# Estimates from a network trained on simulations for known or invented materials (not simulated directly)

Q: What does ML-r2SCAN with HSE06 band edges give for Se on F's site in ZnAu2F8 (P21/c) (in the growth that favours it most) (remark: further charges may be stable)?
A: The formation energy at the VBM for charge state 0 is 4.25 eV.

Task: estimate the ML-r2SCAN+rVV10 with HSE06 band edges result for P on a lattice site in Se (elemental selenium) (P3_121) (under the most favorable growth conditions for the defect) (remark: further charges may be stable).
Answer: formation energy at the VBM for charge state 0 1.10 eV

Q: What does ML-r2SCAN with HSE06 band edges give for interstitial N in Si3N4 (P31c) (in the growth that favours it most) (remark: further charges may be stable)?
A: The formation energy at the VBM for charge state 0 is 5.74 eV.

Task: estimate the ML-r2SCAN with HSE06 band edges result for the S vacancy in ScAlSeS (I2_12_12_1) (under the most favorable growth conditions for the defect) (remark: further charges may be stable).
Answer: formation energy at the VBM for charge state 0 2.02 eV

Q: What does ML-r2SCAN+rVV10 with HSE06 band edges give for O on S's site in InSbS (C2/m) (in the growth that favours it most) (remark: further charges may be stable)?
A: The formation energy at the VBM for charge state 0 is 0.84 eV.

Q: What does ML-r2SCAN+rVV10 with HSE06 band edges give for O vacancy in ZnIn2OSe3 (P1) (in the growth that favours it most) (remark: further charges may be stable)?
A: The formation energy at the VBM for charge state 0 is 0.77 eV.

Q: What does ML-r2SCAN with HSE06 band edges give for a H interstitial in Y2Se5 (Pbcn) (under the most favorable growth conditions for the defect) (remark: further charges may be stable)?
A: The formation energy at the VBM for charge state 0 is 2.18 eV.

Task: estimate the ML-r2SCAN with HSE06 band edges result for Se-site Br in LaRhSe (P2_13) (under the most favorable growth conditions for the defect) (remark: further charges may be stable).
Answer: formation energy at the VBM for charge state 0 1.46 eV